Cr3PtC2 (P-6m2), (10-10) facet | ML-DFT (LDA) | specific surface energy: 2.93 J/m2
La7In8ThO24 (P-1), (011) facet | ML-DFT-r2SCAN | specific surface energy: 0.96 J/m2
NaLiCaI4 (P2/m), (010) facet | ML-DFT-r2SCAN | specific surface energy: 0.14 J/m2
RbGe2I4Br (I4/mcm), (102) facet | ML-DFT-r2SCAN | specific surface energy: 0.07 J/m2
Pd2GaAs (P2_1/c), (001) facet | ML-DFT-r2SCAN | specific surface energy: 0.99 J/m2
ZrGe8Si3S24 (C2), (001) facet | ML-r2SCAN+rVV10 | specific surface energy: 0.47 J/m2
CsLi3Ca4Sb3 (P-6m2), (0001) facet | ML-r2SCAN+rVV10 | specific surface energy: 0.20 J/m2
CaAlIn2Ga2P5 (P1), (001) facet | ML-DFT-r2SCAN | specific surface energy: 0.76 J/m2